These calculated values have been blurred a little, so none is exact

According to approximate HSE06, the complex formed by hafnium-site lanthanum and hafnium-site aluminum in monoclinic HfO$_2$ (#14) (remark: the host may rearrange around Al_Hf–La_Hf(+1); a lower state of Al_Hf–La_Hf(+1) may be missing; the host may rearrange around Al_Hf–La_Hf(0)) has a charge-state transition level (+/0) referenced to the VBM of 0.22 eV.